At the ML-hybrid DFT (HSE06) level, Rb<sub>2</sub>CaCeSe<sub>4</sub> (P2/m, monoclinic) shows an estimated least direct gap with spin-orbit coupling of 1.7 eV.